Surrogate-model predictions

{"formula": "wurtzite GaN", "sg": "P63mc", "case": "nearest-neighbour pair of the C-on-N substitution and an extra Cu atom between lattice sites", "xc": "estimated HSE06", "binding energy (positive if they attract) (between neutral defects) [eV]": 3.46}
{"formula": "rhombohedral LaAlO3", "case": "Y_La substitution paired with a Zr_La substitution", "xc": "surrogate HSE06", "binding energy (positive if they attract) (Y_La(0) + Zr_La(0) → Y_La–Zr_La(0)) [eV]": 0.06}
{"formula": "monoclinic Ga2O3", "case": "Cu_Ga-Li_Ga complex", "xc": "ML-predicted HSE06", "remark": "shallow levels aren't counted", "thermodynamic charge transition level (+2/+1) from the valence band [eV]": 0.34}
{"formula": "zinc-blende ZnSe", "sg": "F-43m", "case": "Li_Zn-Si_Zn pair", "xc": "estimated HSE06", "remark": "shallow levels aren't counted", "+1/-1 transition level relative to the CBM (downward) [eV]": 0.06}
{"formula": "InGaAs2", "sg": "P-4m2", "case": "interstitial Cr atoms, q = +3, ordered zinc-blende", "xc": "surrogate HSE06", "rate-limiting migration barrier [eV]": 1.07}
{"formula": "silicon", "case": "nearest-neighbour pair of one Te atom in place of a host Si atom and the Li interstitial", "xc": "ML-predicted HSE06", "fixed-charge binding energy for Te_Si(0) + Li_i(+1) → Te_Si–Li_i(+1) [eV]": 0.43}
{"formula": "bulk 2H-WS2", "case": "Ta interstitial carrying total charge +3", "xc": "ML-HSE06", "migration barrier [eV]": 1.55}
{"formula": "3C-SiC", "case": "Cr interstitial [0]", "xc": "ML-predicted HSE06", "activation energy for migration [eV]": 3.39}
{"formula": "zinc-blende GaAs", "case": "complex of Ag occupying one Ga site and substitutional Zn on the Ga site at nearest-neighbour separation", "xc": "ML-predicted HSE06", "remark": "shallow levels aren't counted", "ε(-1/-2) above the valence band maximum [eV]": 0.45}
{"formula": "m-ZrO2", "case": "La substituting for Zr as a nearest neighbour of a vacancy on the Zr sublattice", "xc": "surrogate HSE06", "binding energy (attraction positive) for La_Zr(-1) + v_Zr(-2) → La_Zr–v_Zr(-3) [eV]": 0.65}
{"formula": "monoclinic HfO2", "case": "Nb on Hf's site next to Ti on Hf's site", "xc": "ML-HSE06", "complex binding energy, Nb_Hf(-1) + Ti_Hf(-2) → Nb_Hf–Ti_Hf(-3) [eV]": -0.35}
{"formula": "bulk 2H-MoS2", "case": "complex of Si at a Mo site and Si on the S site", "xc": "estimated HSE06", "association energy for Si_Mo(-1) + Si_S(-1) → Si_Mo–Si_S(-2) [eV]": 0.84}
{"formula": "zircon (ZrSiO4)", "case": "Ga on Si's site next to Sn on Si's site", "xc": "ML-HSE06", "remark": "shallow levels aren't counted", "thermodynamic -1/-3 level above the valence band [eV]": 6}
{"formula": "corundum (Al2O3)", "case": "nearest-neighbor pair of tin replacing an aluminum atom and selenium in place of one oxygen atom", "xc": "ML-predicted HSE06", "binding energy (positive if they attract) (Se_O(+1) + Sn_Al(+1) → Se_O–Sn_Al(+2)) [eV]": -0.26}
{"formula": "SiGe", "sg": "F-43m", "case": "La(i)(+1), ordered zinc-blende", "xc": "ML-r2SCAN", "migration barrier [eV]": 1.68}
{"formula": "diamond (carbon)", "case": "complex of an interstitial vanadium atom and chlorine at a substitutional site", "xc": "ML-estimated hybrid DFT (HSE06)", "E_b (positive = bound) for (Cl_C–vanadium_i)^{-2} formed from Cl_C^{-1} + vanadium_i^{-1} [eV]": 4.72}
{"formula": "zinc-blende GaP", "sg": "F-43m", "case": "K_Ga-Te_P complex", "xc": "ML-estimated HSE06", "equilibrium binding energy at the valence band's top [eV]": 0.44}
{"formula": "alpha-quartz SiO2", "sg": "P3221", "case": "interstitial Na next to interstitial Si", "xc": "surrogate HSE06", "remark": "shallow levels aren't counted", "thermodynamic charge transition level (+1/0) from the valence band [eV]": 4.97}
{"formula": "β-Si3N4", "case": "first-neighbour pair formed by a vacancy left by a missing Si atom and one S atom in place of a host N atom", "xc": "ML-estimated HSE06", "binding energy (positive if they attract) (Fermi level at the conduction band's bottom) [eV]": 1.91}
{"formula": "zinc-blende GaSb", "case": "Al on the Ga site next to a N interstitial", "xc": "surrogate HSE06", "binding energy evaluated at mid-gap [eV]": 0.3}
{"formula": "HfZrO4", "sg": "Pc", "case": "first-neighbour pair formed by N substituting for O and Ge on the Zr sublattice, an ordered alloy", "xc": "surrogate HSE06", "neutral complex dissociation energy [eV]": 0.63}
{"formula": "Y3Al5O12", "sg": "Ia-3d", "case": "Cl migration by the vacancy mechanism, garnet, on O's site, paired with a vacancy of O, charge +1", "xc": "ML-predicted r2SCAN", "migration barrier [eV]": 3.61}
{"formula": "AlAs", "sg": "F-43m", "case": "interstitial Ru diffusion, zinc-blende, charge +1", "xc": "ML-r2SCAN", "migration energy [eV]": 1.03}
{"formula": "quartz-type GeO2", "case": "vacancy on the germanium site beside tellurium on the oxygen site", "xc": "ML-estimated HSE06", "remark": "shallow levels aren't counted", "E_C − ε(+1/0) [eV]": 2.69}
{"formula": "zinc-blende InP", "case": "one C atom in place of a host In atom and the Be-on-In substitution on neighbouring sites", "xc": "estimated HSE06", "binding energy when E_F lies at the conduction band's bottom [eV]": 0.21}
{"formula": "wurtzite BeO", "sg": "P63mc", "case": "indium replacing a beryllium atom beside copper in place of one beryllium atom", "xc": "ML-estimated HSE06", "neutral-state association energy [eV]": 4.52}
{"formula": "c-In2O3", "case": "first-neighbour pair formed by a single Ga atom replacing O and substitutional Be on the In site", "xc": "estimated HSE06", "binding energy when E_F lies at mid-gap [eV]": 3.85}
{"formula": "wurtzite ZnO", "case": "complex of magnesium on the zinc site and an extra, interstitial iron atom", "xc": "estimated HSE06", "charge-neutral pair binding energy [eV]": -0.03}
{"formula": "wurtzite AlN", "sg": "P63mc", "case": "first-neighbour pair formed by Be occupying one Al site and Fe on the Al sublattice", "xc": "estimated HSE06", "remark": "shallow levels aren't counted", "energy of the 0/-1 transition above the valence band top [eV]": 1.19}
{"formula": "hexagonal La2O3", "case": "Li-on-La substitution directly beside interstitial F", "xc": "estimated HSE06", "remark": "shallow levels aren't counted", "location of ε(-1/-3) above the valence band edge [eV]": 1.77}
{"formula": "rutile TiO2", "case": "Mo substituting for Ti directly beside K at an interstitial site", "xc": "ML-HSE06", "remark": "shallow levels aren't counted", "(+3/+2) level measured from the valence band maximum [eV]": 2.32}
{"formula": "zinc-blende BN", "case": "Ge_B-S_N complex", "xc": "ML-estimated HSE06", "stabilization energy of the pair in Ge_B(-1) + S_N(+1) → Ge_B–S_N(0) [eV]": 1.61}